| formula | symmetry | system | theory | remark | result |
|---|---|---|---|---|---|
| Ca5Nb2O11 | Cmcm | - | ML-HSE06 | - | predicted energy band gap 4.2 eV |
| Ga4HgAs4Se | R3m | Li incorporated on the Hg sublattice | ML-r2SCAN+rVV10 with HSE06 band edges | further charges may be stable | acceptor level (-/0) above Ev 0.0 eV |